Q: What does ML-r²SCAN give for SiSb6As2Ru5 (Pm)?
A: The formation energy is -0.3 eV/atom.

Task: estimate the ML-HSE06 result for the neutral point defect V_O in orthorhombic MgO6Sb2 (Pbcn, orthorhombic) (μ_O at the O-rich limit).
Answer: formation energy 3.5 eV

Task: estimate the ML-r²SCAN result for the (010) surface of Ti21In12Sn4C20 (Pc).
Answer: work function 4.1 eV

Task: estimate the ML-r2SCAN+rVV10 result for Zr(0001) on MgF2(101), lattice match 2 (remark: this method failed a lab check).
Answer: work of separation 1.1 J/m²

Q: What does ML-r2SCAN on a learned potential's paths give for migration of the molybdenum interstitial in cubic GeMo3 (Pm-3n, cubic) (path: the easiest)?
A: The migration barrier is 0.5 eV.

Task: estimate the ML model of a dielectric-dependent hybrid+SOC result for KNbO3/Y0.5Bi0.5Al0.25Sc0.75O3, coherently strained to (001)-oriented Ba0.5Pb0.5TiO3 (remark: this method failed a lab check).
Answer: hole barrier from the first layer into the second -0.9 eV

Q: What does ML-r²SCAN give for rhombohedral Ga2Mg3Zn7 (R-3m, rhombohedral)?
A: The shear modulus is 24 GPa.

Task: estimate the ML-r2SCANh result for orthorhombic Mg2SSe (Pnma, orthorhombic).
Answer: static dielectric constant 9

Q: What does ML-r²SCAN give for orthorhombic Pt3Se2 (Cmcm, orthorhombic)?
A: The formation energy is -0.2 eV/atom.

Q: What does ML-r2SCAN+rVV10 give for monoclinic FrIn5S8 (C2/m, monoclinic)?
A: The mean electron effective mass is 0.21 m_e.

Q: What does ML-r2SCAN+rVV10 give for orthorhombic Al2STe2 (172) (Imm2, orthorhombic) (from the bulk band edges)?
A: The ionization energy is 6.4 eV.

Task: estimate the ML-r2SCAN+rVV10 with HSE06 band edges result for KSmS2(10-14) with a TiO2(101) [I4_1/amd] overlayer (remark: 4f levels left out).
Answer: valence offset (film less substrate) -2.3 eV

Task: estimate the ML-HSE06 result for the point defect O_F in rhombohedral F6SnZn (R-3, rhombohedral) (remark: further charges may be stable).
Answer: transition level above valence band (0/-1) 4.0 eV

Q: What does ML-HSE06 give for the point defect V_Se in monoclinic Mg4OSSe2 (Cm, monoclinic) (remark: further charges may be stable)?
A: The transition level above valence band (0/-1) is 3.7 eV.

Task: estimate the ML-r²SCAN result for monoclinic Au22Be15Ir10 (P2/m, monoclinic).
Answer: formation energy -0.3 eV/atom

Q: What does ML-HSE06+SOC give for In0.8125Ga0.1875As/Zn0.3125Cd0.6875Se0.875Te0.125 on InP(110) (remark: this method failed a lab check)?
A: The electron barrier from the first layer into the second is 0.3 eV.